ML estimates for possibly hypothetical materials

## PbCl2(001) with a Xe(111) overlayer
ML-r2SCAN+rVV10 results
remark: this method failed a lab check
work of separation: 0.15 J/m²

## K2FeV2O7 (P-421m)
ML-hybrid DFT (HSE06) results
predicted band gap: 2.77 eV

## Ga9Pt4Na11 (Cmmm)
ML-DFT (r2SCAN) results
plasma frequency: 3.11 eV

## K2O2 (P63/mmc)
ML-DFT (r2SCAN) results
electronic permittivity: 2.46

## CuPd3Sr4 (Pmm2), neutral Sr-site vacancy, Sr-rich
ML-r2SCAN+rVV10 results
formation energy: 2.39 eV

## Co2NiAlC (P4/mmm)
ML-DFT (r2SCAN) results
phonon-limited resistivity at 300 K: 34.1 μΩ cm

## CaI2(0001)/AgGaTe2(110) interface, fit 2
ML-r2SCAN+rVV10 with HSE06 band edges results
valence offset (film less substrate): -1.68 eV

## BeGeN2 (Pna21), Cr atom occupying a Ge lattice site
ML-hybrid DFT (HSE06) results
remark: further charges may be stable
transition level above valence band (0/-1): 3.16 eV

## OsBiS (P21/c)
ML-DFT (r2SCAN) results
mean electron effective mass: 0.66 m_e

## ScY2Li3O6 (P1)
ML-DFT (r2SCAN) results
mean electron effective mass: 1.27 m_e

## Ra3Si2O7 (P63/mmc)
ML-DFT (r2SCAN) results
predicted band gap: 3.97 eV

## W3Ta on amorphous Al2O3
ML-DFT (r2SCAN) results
remark: a learned potential made the glass
unrelaxed work of separation: 2.74 J/m²

## Cr(110) on Ta-ended Ta2B(001) (CuAl2 structure)
ML-r2SCAN+rVV10 results
remark: this method failed a lab check
work of separation: 4.64 J/m²

## IrTe2 contact to monolayer α-In2Se3 (octahedral In down)
ML-r2SCAN+rVV10 results
unrelaxed work of separation: 0.33 J/m²

## Hg3SbO7B (Pna21)
ML-DD-r2SCANH with spin-orbit coupling results
predicted band gap: 2.61 eV

## In0.375Al0.25Ga0.375As0.1875Sb0.8125/Al0.375Ga0.625As0.5625Sb0.4375 on AlAs(001)
ML-HSE06 with spin–orbit coupling results
remark: this method failed a lab check
electron barrier from the first layer into the second: 0.32 eV

## amorphous SiO2/HfO2 with an oxide layer of 75% Ba and 25% Yb
ML-DFT (r2SCAN) results
remark: a learned potential made the glass; this method failed a lab check; the HfO2 is largely crystalline
threshold shift: -1.164 V

## CoZr2H5 (P4/ncc)
ML-DFT (r2SCAN) results
phonon-limited resistivity at 300 K: 26.8 μΩ cm

## AlNb6Ta (I4/mmm)
ML-DFT (r2SCAN) results
predicted band gap: 0.00 eV

## amorphous SiZnO3/GaN
ML-r2SCAN with hybrid band edges results
remark: a learned potential made the glass; this method failed a lab check
electron barrier: 1.89 eV

## Ga2Mn2YC (P4/mmm), (301) slab
an ML model of the study of adsorption in HSE06+D4 (starting from r2SCAN's structures) results
adsorption energy of CO by HSE06+D4: -1.76 eV

## TcTi on an amorphous SiO2 substrate
ML-DFT (r2SCAN) results
remark: a learned potential made the glass
unrelaxed work of separation: 2.46 J/m²

## α-cristobalite-type SiO2(111) covered by Ag(111)
ML-r2SCAN+rVV10 with HSE06 band edges results
electron barrier: 4.79 eV

## Mo(111) contact to monolayer MoSSe (S side down)
ML-r2SCAN+rVV10 with HSE06 band edges results
remark: this method failed a lab check
electron barrier: 0.70 eV

## Ni(001) on TeO2(100) (paratellurite structure)
ML-r2SCAN+rVV10 with HSE06 band edges results
electron barrier: 2.06 eV

## CsSbH (P4/nmm)
ML-r2SCAN+D4 results
shear modulus: 5.5 GPa

## amorphous Sc0.6Mg0.4O1.3 on GaN
ML-r2SCAN with hybrid band edges results
remark: a learned potential made the glass; this method failed a lab check
electron barrier: 1.60 eV

## Zr0.42Fe0.36B0.22 metallic glass
ML-DFT (r2SCAN) results
remark: a learned potential made the glass; the modulus is about 15% above a fully relaxed glass's
Young's modulus: 113 GPa

## Al12Mo (Im-3)
ML-DFT (r2SCAN) results
predicted band gap: 0.00 eV

## Cd3P2O8 (P21/c)
ML-r2SCAN+U results
mean electron effective mass: 0.40 m_e

## W5Bi2CoYO20 (P-1)
ML-r2SCAN+U results
predicted band gap: 1.24 eV

## a-In0.77B0.14Ti0.09O1.54
ML-DFT (r2SCAN) results
remark: a learned potential made the glass
static dielectric constant: 15.9